Machine-learning estimates, not calculations

{"compound": "polar orthorhombic HfO2", "space_group": "Pca2_1, No. 29", "system": "oxygen–lutetium complex (O(i)–Lu(Hf))", "method": "ML-HSE06 hybrid DFT", "E_b for E_F at midgap (energy cost of separating the pair) [eV]": 0.07}
{"compound": "wurtzite AlN", "space_group": "P6_3mc, No. 186", "system": "potassium–boron complex (K(i)–B(Al))", "method": "estimated HSE06 hybrid DFT", "E_b for neutral defects (energy cost of separating the pair) [eV]": 0.62}